Machine-learning estimates for known or invented materials (not calculations)

Calculations on C<sub>13</sub>H<sub>11</sub>N<sub>3</sub>OS (P-1, #2) with ML-r²SCAN+rVV10 shifted to the HSE06 gap yield a long-wavelength index of refraction of 1.9.